ML-r2SCAN+rVV10 with HSE06 band edges gives Bi$_2$Te$_3$ monolayer supported on Ag(110) (remark: this method failed a lab check) an electron barrier of -0.84 eV.
ML-r2SCAN+rVV10 with HSE06 band edges gives MoSi$_2$N$_4$ monolayer supported on Ni(100) (remark: this method failed a lab check) an electron barrier of 0.01 eV.
ML-r2SCAN+rVV10 with HSE06 band edges gives SnS$_2$ monolayer supported on PdTe$_2$ (remark: this method failed a lab check) an electron barrier of 0.26 eV.
ML-r2SCAN+rVV10 with HSE06 band edges gives WSSe monolayer (S side down) supported on TiTe$_2$ (remark: this method failed a lab check) an electron barrier of 0.96 eV.
ML-r2SCAN+rVV10 with HSE06 band edges predicts that monolayer GaTe on Fe(110) (remark: this method failed a lab check) has an electron barrier of 0.63 eV.
ML-r2SCAN+rVV10 with HSE06 band edges predicts that α-In$_2$Se$_3$ monolayer (tetrahedral In down) supported on Sc(0001) (remark: this method failed a lab check) has an electron barrier of 0.42 eV.
ML-r2SCAN+rVV10 with HSE06 band edges predicts that BiOI monolayer supported on Pt(100) (remark: this method failed a lab check) has an electron barrier of -0.25 eV.
ML-r2SCAN+rVV10 with HSE06 band edges predicts that MoS$_2$ monolayer supported on PdBi$_2$ (remark: this method failed a lab check) has an electron barrier of 0.24 eV.
ML-r2SCAN+rVV10 with HSE06 band edges predicts that monolayer GeS on Rh(111) (remark: this method failed a lab check) has an electron barrier of 0.89 eV.
ML-r2SCAN+rVV10 with HSE06 band edges predicts that GaSe monolayer supported on PdBi$_2$ (remark: this method failed a lab check) has an electron barrier of 0.51 eV.
ML-r2SCAN+rVV10 with HSE06 band edges predicts that GaTe monolayer supported on Cd(10$\bar{1}$0) (remark: this method failed a lab check) has an electron barrier of 0.53 eV.
ML-r2SCAN+rVV10 with HSE06 band edges gives HfS$_2$ monolayer supported on Ag(111) (remark: this method failed a lab check) an electron barrier of 0.24 eV.
ML-r2SCAN+rVV10 with HSE06 band edges predicts that ZrS$_3$ monolayer supported on Au(110) (remark: this method failed a lab check) has an electron barrier of 0.11 eV.
ML-r2SCAN+rVV10 with HSE06 band edges predicts that monolayer WSi2N4 on ZrC(100) (remark: this method failed a lab check) has an electron barrier of 0.73 eV.
ML-r2SCAN+rVV10 with HSE06 band edges predicts that BiOCl monolayer supported on Co(0001) (remark: this method failed a lab check) has an electron barrier of -0.31 eV.
ML-r2SCAN+rVV10 with HSE06 band edges predicts that monolayer MoSSe (S side down) on Cu3Au(111) (remark: this method failed a lab check) has an electron barrier of 0.39 eV.
ML-r2SCAN+rVV10 with HSE06 band edges predicts that arsenene monolayer supported on VTe$_2$ (remark: this method failed a lab check) has an electron barrier of 1.19 eV.
ML-r2SCAN+rVV10 with HSE06 band edges gives h-BN monolayer supported on Fe(110) (remark: this method failed a lab check) an electron barrier of 2.20 eV.
ML-r2SCAN+rVV10 with HSE06 band edges gives GeS monolayer supported on VS$_2$ (remark: this method failed a lab check) an electron barrier of 2.09 eV.
ML-r2SCAN+rVV10 with HSE06 band edges gives Sb$_2$Te$_3$ monolayer supported on IrO$_2$(110) (remark: this method failed a lab check) an electron barrier of 0.07 eV.
ML-r2SCAN+rVV10 with HSE06 band edges predicts that ZrNCl monolayer supported on Pb(111) (remark: this method failed a lab check) has an electron barrier of 0.14 eV.
ML-r2SCAN+rVV10 with HSE06 band edges predicts that MoSi$_2$N$_4$ monolayer supported on Sc(0001) (remark: this method failed a lab check) has an electron barrier of -0.17 eV.
ML-r2SCAN+rVV10 with HSE06 band edges gives monolayer MoSe2 on IrTe2 (remark: this method failed a lab check) an electron barrier of 0.98 eV.
ML-r2SCAN+rVV10 with HSE06 band edges predicts that ZrS$_2$ monolayer supported on Ni(111) (remark: this method failed a lab check) has an electron barrier of 0.47 eV.
ML-r2SCAN+rVV10 with HSE06 band edges predicts that α-In$_2$Se$_3$ monolayer (tetrahedral In down) supported on Re(10$\bar{1}$0) (remark: this method failed a lab check) has an electron barrier of 0.29 eV.
ML-r2SCAN+rVV10 with HSE06 band edges predicts that BiOI monolayer supported on Ag(100) (remark: this method failed a lab check) has an electron barrier of -0.57 eV.
ML-r2SCAN+rVV10 with HSE06 band edges predicts that α-In$_2$Se$_3$ monolayer (tetrahedral In down) supported on TiN(100) (remark: this method failed a lab check) has an electron barrier of -0.11 eV.
ML-r2SCAN+rVV10 with HSE06 band edges predicts that WSSe monolayer (S side down) supported on CoSi$_2$(111) (remark: this method failed a lab check) has an electron barrier of 1.10 eV.
ML-r2SCAN+rVV10 with HSE06 band edges predicts that monolayer TiS3 on Ta(110) (remark: this method failed a lab check) has an electron barrier of -0.05 eV.
ML-r2SCAN+rVV10 with HSE06 band edges gives MoSe$_2$ monolayer supported on 1T-TaSe$_2$ (remark: this method failed a lab check) an electron barrier of 1.13 eV.
ML-r2SCAN+rVV10 with HSE06 band edges predicts that monolayer PdSe2 on Rh(111) (remark: this method failed a lab check) has an electron barrier of 1.02 eV.
ML-r2SCAN+rVV10 with HSE06 band edges predicts that arsenene monolayer supported on Ta(110) (remark: this method failed a lab check) has an electron barrier of 0.96 eV.